Machine-learning estimates, not calculations

Q: What does ML-predicted HSE06 give for a complex of a substitutional strontium impurity at the hafnium site and an iron interstitial defect in monoclinic hafnium oxide (remark: shallow levels aren't counted)?
A: The transition level ε(-/2-) measured from the VBM is 4.15 eV.

Task: estimate the ML-estimated HSE06 result for a complex of a substitutional aluminum impurity at the silicon site and a substitutional aluminum impurity at the silicon site in 4H-silicon carbide (P6₃mc) (remark: shallow levels aren't counted).
Answer: transition level ε(-/2-) measured from the VBM 0.83 eV